At the ML-r²SCAN+rVV10 with HSE06 band edges level, tetragonal Sr₂ZnN₂(110) contacted by hexagonal Ru(0001) (remark: this method failed a lab check) shows an n-type Schottky barrier of 0.03 eV. According to ML-r²SCAN+rVV10 with HSE06 band edges, Pbcn V2C(010) on R-3 Ba2BiSbO6(11-20) (remark: this method failed a lab check) has an n-type Schottky barrier of 0.68 eV. At the ML-r²SCAN+rVV10 with HSE06 band edges level, tetragonal AgInSe₂(110) contacted by cubic YP(100) (remark: this method failed a lab check) shows an n-type Schottky barrier of 0.03 eV. At the ML-r²SCAN+rVV10 with HSE06 band edges level, PtF₃(110) (Fm3̄m) contacted by tetragonal Ti₅Si₄(001) (remark: this method failed a lab check) shows an n-type Schottky barrier of 0.86 eV. At the ML-r²SCAN+rVV10 with HSE06 band edges level, cubic YN(100) contacted by tetragonal Hf₃Te₂(001) (remark: this method failed a lab check) shows an n-type Schottky barrier of 0.55 eV. At the ML-r²SCAN+rVV10 with HSE06 band edges level, tetragonal LaOF(100) contacted by B2 PrHg(100), fit 4 (remark: this method failed a lab check; 4f levels left out) shows an n-type Schottky barrier of 1.46 eV. According to ML-r²SCAN+rVV10 with HSE06 band edges, trigonal GeO₂(011̄1) contacted by tetragonal TaO₂(100), fit 2 (remark: this method failed a lab check) has an n-type Schottky barrier of 0.67 eV. According to ML-r²SCAN+rVV10 with HSE06 band edges, M-LiTa₃O₈(110) contacted by cubic Fe(110) (remark: this method failed a lab check) has an n-type Schottky barrier of 0.69 eV. At the ML-r²SCAN+rVV10 with HSE06 band edges level, cubic ZrO₂(111) contacted by trigonal PtSe₂(0001) (remark: this method failed a lab check) shows an n-type Schottky barrier of 2.16 eV. At the ML-r²SCAN+rVV10 with HSE06 band edges level, P63/mmc Hf(0001) on Cmm2 V2MoO8(010) (remark: this method failed a lab check) shows an n-type Schottky barrier of -0.23 eV. According to ML-r²SCAN+rVV10 with HSE06 band edges, monoclinic InTaO₄(010) contacted by hexagonal AuSn(0001) (remark: this method failed a lab check) has an n-type Schottky barrier of 1.82 eV. At the ML-r²SCAN+rVV10 with HSE06 band edges level, P63/mmc Sm(0001) on P63/mmc MoTe2(0001) (remark: this method failed a lab check; 4f levels left out) shows an n-type Schottky barrier of 0.37 eV. At the ML-r²SCAN+rVV10 with HSE06 band edges level, rhombohedral Bi₂Te₂Se(0001) contacted by cubic MgPd(100) (remark: this method failed a lab check) shows an n-type Schottky barrier of -0.68 eV. At the ML-r²SCAN+rVV10 with HSE06 band edges level, SiO₂(100) (P4₁2₁2) contacted by trigonal Sc₂C(011̄1), fit 4 (remark: this method failed a lab check) shows an n-type Schottky barrier of 2.11 eV. At the ML-r²SCAN+rVV10 with HSE06 band edges level, tetragonal Zr₃GeO₈(101) contacted by tetragonal NbAs(001) (remark: this method failed a lab check) shows an n-type Schottky barrier of 1.23 eV. At the ML-r²SCAN+rVV10 with HSE06 band edges level, orthorhombic K₂PtS₂(001) contacted by ζ-Fe2N-type V₂C(111) (remark: this method failed a lab check) shows an n-type Schottky barrier of 0.21 eV. According to ML-r²SCAN+rVV10 with HSE06 band edges, rhombohedral perovskite CsGeI₃(112̄0) contacted by cubic TiN(100) (remark: this method failed a lab check) has an n-type Schottky barrier of 0.13 eV. According to ML-r²SCAN+rVV10 with HSE06 band edges, hexagonal Si₃N₄(101̄0) contacted by tetragonal NbPd₃(112) (remark: this method failed a lab check) has an n-type Schottky barrier of 3.72 eV. According to ML-r²SCAN+rVV10 with HSE06 band edges, scheelite-type SrZnF₄(101) contacted by tetragonal FePd(100) (remark: this method failed a lab check) has an n-type Schottky barrier of 1.92 eV. At the ML-r²SCAN+rVV10 with HSE06 band edges level, cubic GeTe(100) contacted by rhombohedral Ni₃Se₂(101̄1) (remark: this method failed a lab check) shows an n-type Schottky barrier of 0.36 eV. According to ML-r²SCAN+rVV10 with HSE06 band edges, orthorhombic Sb₂Se₃(100) contacted by MAX-phase Zr₂InN(0001) (remark: this method failed a lab check) has an n-type Schottky barrier of 0.67 eV. According to ML-r²SCAN+rVV10 with HSE06 band edges, P6/mmm ScB2(0001) on Fm-3m MgO(100) (remark: this method failed a lab check) has an n-type Schottky barrier of 3.00 eV. At the ML-r²SCAN+rVV10 with HSE06 band edges level, proustite Ag₃AsS₃(112̄0) contacted by cubic VH₂(111) (remark: this method failed a lab check) shows an n-type Schottky barrier of 1.10 eV. According to ML-r²SCAN+rVV10 with HSE06 band edges, polar orthorhombic ZrO₂(100) contacted by orthorhombic HfSi(110) (remark: this method failed a lab check) has an n-type Schottky barrier of 1.29 eV. According to ML-r²SCAN+rVV10 with HSE06 band edges, orthorhombic Sb₂S₃(101) contacted by cubic RhSi(111) (remark: this method failed a lab check) has an n-type Schottky barrier of 0.77 eV. At the ML-r²SCAN+rVV10 with HSE06 band edges level, P-6m2 NbN(10-10) on R-3m NaInS2(10-14) (remark: this method failed a lab check) shows an n-type Schottky barrier of 1.70 eV. At the ML-r²SCAN+rVV10 with HSE06 band edges level, P4/mmm TiAl(110) on Cm ScAl3N4(010) [wurtzite (11-20)] (remark: this method failed a lab check) shows an n-type Schottky barrier of 2.07 eV. According to ML-r²SCAN+rVV10 with HSE06 band edges, P6/mmm NbAu2(10-11) on P-3m1 Ho2O2Se(0001) (remark: this method failed a lab check; 4f levels left out) has an n-type Schottky barrier of 1.38 eV. According to ML-r²SCAN+rVV10 with HSE06 band edges, Fm-3m HoTe(100) on I4mm BaSrTi2O6(110) [perovskite (100)] (remark: this method failed a lab check; 4f levels left out) has an n-type Schottky barrier of 0.03 eV. At the ML-r²SCAN+rVV10 with HSE06 band edges level, hexagonal SrP(101̄0) contacted by fluorite-type PtIn₂(111) (remark: this method failed a lab check) shows an n-type Schottky barrier of 0.56 eV. According to ML-r²SCAN+rVV10 with HSE06 band edges, tetragonal BiOI(001) contacted by body-centered cubic Li(110) (remark: this method failed a lab check) has an n-type Schottky barrier of -0.64 eV. According to ML-r²SCAN+rVV10 with HSE06 band edges, P-3m1 NiTe2(0001) on R-3c GaF3(10-11) (remark: this method failed a lab check) has an n-type Schottky barrier of 0.87 eV.